Predictions of a model fitted to DFT for materials that may not exist (not first-principles results).

Compound, Symmetry, Theory, Remark, Result
Hf2MgZrAl4Zn2Rh2, P-3m1, ML-r2SCAN, -, solar energy absorption of an opaque layer 44 %
MoMn₂Sn₂(PO₄)₄, "P1, #1", ML-r²SCAN+U, -, magnetic moment per atom 0.00 Bohr magnetons per atom
ReB2 on Ge(001), -, ML-r²SCAN with HSE06 band edges, this method failed a lab check, p-type Schottky barrier 0.1 eV
Ca₇La₁₀Ga₁₄Co₂Sn₄, "Immm, #71", ML-r2SCAN, -, transverse sound velocity 2.5 km s⁻¹
Sn₃TaO₈, "Immm, #71", ML-r2SCAN, -, phonon contribution to the Helmholtz free energy (T = 50 K) 66 meV atom⁻¹
Mg₂Sc₆Ga₃Ni₁₅, "P3m1, #156", ML-r2SCAN, -, imaginary part of the interband dielectric function at 1 eV 43
BaMn3Nb2O9, P3c1, ML-r2SCAN, -, Curie–Weiss temperature -324 K
Sc₃CoCu₂, "Cmmm, #65", ML-r2SCAN, -, spin polarization of the current 30 %